Estimates, from a fitted model

Columns: ML-estimated band gap [eV]; ML-estimated thermal conductivity [W/(cm K)]
RbAg₂PSe₄ (space group I4̄2m, no. 121): 2.19, 0.00420
CdSn₀.₀₄Ge₀.₉₆As₂: 0.58, 0.0428
SnSi₃Se₃.₂S₀.₈: 1.44, 0.0105
B₀.₉₂Si₀.₀₈: 1.92, 0.313
Na₀.₁K₀.₉AsSe₂: 1.89, 0.0080
Cs₂Sn₃(AsS₅)₂: 2.38, 0.0073
KRbCaCr3O11: 2.32, 0.0184
Ca₂MgZr₂O₇: 5.33, 0.0244
Zn₄Cu₂BSb₅: 0.62, 0.084
Ba₁.₈Zn₀.₂H₃NO₆ (space group P6̄2m, no. 189): 3.82, 0.0121
YVZn₂O₆: 2.94, 0.0258
Y3ClO4: 5.81, 0.058
Ca1.1Sr0.9ZnWO6: 3.57, 0.0202
Sr₃Bi₂B₃Se₆Br₉: 2.23, 0.00500
Li₂SiZnS₄: 3.96, 0.0376
CuAsS₂: 1.63, 0.0179